# Predictions of a model fitted to DFT for materials that may not exist (not simulated directly)

Calculations on TaNbMnCo in #216 with ML-DFT (r2SCAN) yield a predicted bandgap of 0.00 eV.
Calculations on Sb on Ge's site in GeSe2 in P21/c with ML-hybrid DFT (HSE06) (remark: further charges may be stable) yield a (0/-1) CTL above the VBM of 1.56 eV.
Calculations on Zr6ZnSn2 in P-62m with ML-DFT (r2SCAN) yield a bulk modulus B0 of 109 GPa.
With ML-hybrid DFT (HSE06), we obtain for KLaMgWO6 in #7 an electronic part of the relative permittivity (εel) of 4.00.
Calculations on a (10-1)-oriented surface of Na2PaPuSe4 in #10 with ML-r²SCAN+rVV10 yield a surface formation energy of 0.57 J/m2.
With ML-r²SCAN+rVV10, we obtain for VRh3(110) [Pm-3m] grown on NbO2(100) [I41/a] (remark: this method failed a lab check) a work per unit area to separate the interface into two free surfaces of 2.50 J/m2.
With an ML model of the study of adsorption in HSE06+D4 (starting from r²SCAN's structures), we obtain for a (10-11)-oriented surface of MgNbPd3Se5 in #155 a H* adsorption energy ΔE_ads (hybrid DFT, HSE06+D4) of -0.24 eV.
With ML-r²SCAN+rVV10, we obtain for bilayer PBr3 (remark: this method failed a lab check) an energy per unit area required to separate the layers of 0.178 J/m2.
With ML-DFT (r2SCAN), we obtain for Sr3Mn/a-ZrO2 (remark: a learned potential made the glass; this method failed a lab check) an effective work function of 3.55 eV.
Calculations on a neutral Sn vacancy (V_Sn) in KSn2Ge3 in #166 (Sn-rich) with ML-DFT (r2SCAN) yield an energy of formation of 1.67 eV.
Calculations on Mn2Rh4SnGe in #166 with ML-DFT (r2SCAN) yield a ΔHf of -0.56 eV/atom.
Calculations on a neutral Sb vacancy (V_Sb) in MgCdSi2Sb4 in #82 (Sb-rich) with ML-DFT (r2SCAN) yield an energy of formation of 2.22 eV.
With ML-DFT (r2SCAN), we obtain for Mg6IrO8 in Fm-3m (at 300 K) a phonon thermal conductivity of the isotopically pure crystal of 9.9 W m⁻¹ K⁻¹.
Calculations on Ca2PuO4 in #61 with ML-DFT (r2SCAN) (remark: without LO-TO splitting) yield a highest optical phonon frequency at Γ of 610 cm-1.
Calculations on LaAlO3(110) [Pm-3m] with a Pt(111) [Fm-3m] overlayer with ML-r²SCAN+rVV10 with HSE06 band edges (remark: this method failed a lab check) yield a ΦBn of 1.99 eV.
Calculations on MgSnF6 in #148 with ML-DFT (r2SCAN) yield a direction-averaged phonon thermal conductivity of the isotopically pure crystal at room temperature from the Boltzmann transport equation with r2SCAN of 6.2 W m⁻¹ K⁻¹.
With ML-r²SCAN+rVV10, we obtain for ZrSi2(010) [Cmcm] grown on AlSb(110) [F-43m] (remark: this method failed a lab check) a work per unit area to separate the interface into two free surfaces of 1.71 J/m2.
Calculations on F-43m GaSb(110) on R-3c InBO3(10-11) with ML-r²SCAN+rVV10 (remark: this method failed a lab check) yield a work per unit area to separate the interface into two free surfaces of 0.77 J/m2.
Calculations on amorphous Mg58N42 with ML-DFT (r2SCAN) (remark: a learned potential made the glass) yield a gravimetric density of 2.70 g/cm3.
Calculations on a neutral Si vacancy (V_Si) in Ho3SnSi4 in #190 (Si-rich) with ML-DFT (PBEsol) yield an energy of formation of 0.84 eV.
Calculations on a (10-10)-oriented surface of InN in #186 with ML-DFT (r2SCAN) yield an ionisation energy of 5.25 eV.
With ML-r²SCAN+rVV10, we obtain for glassy Zr-Hf-Al-O (cation ratio Zr:Hf:Al = 70:21:9) (remark: a learned potential made the glass) a gravimetric density of 6.22 g/cm3.
With ML-DFT (r2SCAN), we obtain for Ca2La2Si3Au5 in #20 a modulus of rigidity of 34.2 GPa.
With ML-r²SCAN+U, we obtain for Rb2VF6 in #63 a bulk modulus B0 of 26.3 GPa.